Surrogate-model predictions

[ML-estimated r2SCAN+rVV10] cubic ZrO2(110)/GaPO4(10-10) interface: ideal work of separation = 0.89 J/m²
[ML-estimated r2SCAN+rVV10] Bi(0001)/SnO2(101) stack (remark: this method failed a lab check: a work of adhesion's change between two substrates): ideal work of separation = 0.68 J/m²